Surrogate-model predictions

According to estimated HSE06, As replacing In adjacent to Ba replacing In in zincblende InP (F-43m, no. 216) has a binding energy of the complex for p-type limit, E_F = E_v (> 0 is attractive) of 0.54 eV. At the ML-predicted HSE06 level, a Si antisite on the C site adjacent to Sn replacing C in 4H-SiC (P63mc, no. 186) shows a binding energy of the complex for Si_{C}^{0} + Sn_{C}^{+1} → (Si_{C}–Sn_{C})^{+1} (> 0 is attractive) of 0.38 eV. At the ML-HSE06 level, an interstitial C atom adjacent to an interstitial H atom in ZrHfO4 (Pc, no. 7) (an ordered alloy) shows a binding energy of the complex for C_{i}^{-2} + H_{i}^{-1} → (C_{i}–H_{i})^{-3} (> 0 is attractive) of 0.46 eV. According to ML-predicted HSE06, C replacing Al adjacent to Li replacing Al in sapphire (Al2O3) has a binding energy of the complex for C_{Al}^{-3} + Li_{Al}^{-2} + 2 e⁻ → (C_{Al}–Li_{Al})^{-7} (> 0 is attractive) of -1.24 eV. At the estimated HSE06 level, As replacing Zn adjacent to Y replacing Zn in wurtzite ZnO (P63mc, no. 186) shows a binding energy of the complex for n-type limit, E_F = E_c (> 0 is attractive) of -0.07 eV. At the ML-HSE06 level, interstitial Cl next to interstitial N in Cu2O (Pn-3m) shows a binding energy of the complex for n-type limit, E_F = E_c (> 0 is attractive) of 0.04 eV. According to estimated HSE06, Be on Ge's site next to C on Ge's site in diamond-cubic Ge (Fd-3m) has a binding energy of the complex for Be_{Ge}^{-2} + C_{Ge}^{0} → (Be_{Ge}–C_{Ge})^{-2} (> 0 is attractive) of 0.05 eV. According to surrogate HSE06, Sr on La's site next to Te on O's site in hexagonal La2O3 (P-3m1) has a binding energy of the complex for Sr_{La}^{-1} + Te_{O}^{0} → (Sr_{La}–Te_{O})^{-1} (> 0 is attractive) of 0.36 eV. According to estimated HSE06, F replacing S adjacent to O replacing S in tungstenite (WS2) (P63/mmc, no. 194) has a binding energy of the complex for neutral defects (> 0 is attractive) of 0.33 eV. At the ML-HSE06 level, Si replacing Ga adjacent to an interstitial Cr atom in α-GaN shows a binding energy of the complex for Si_{Ga}^{+1} + Cr_{i}^{+3} → (Si_{Ga}–Cr_{i})^{+4} (> 0 is attractive) of -1.49 eV. At the estimated HSE06 level, Ag on a lattice site adjacent to Te on a lattice site in diamond cubic Si (Fd-3m, no. 227) shows a binding energy of the complex for Ag_{Si}^{0} + Te_{Si}^{+1} → (Ag_{Si}–Te_{Si})^{+1} (> 0 is attractive) of 1.68 eV. At the ML-HSE06 level, B on Zn's site next to P on Zn's site in zinc-blende ZnSe (F-43m) shows a binding energy of the complex for n-type limit, E_F = E_c (> 0 is attractive) of 0.78 eV.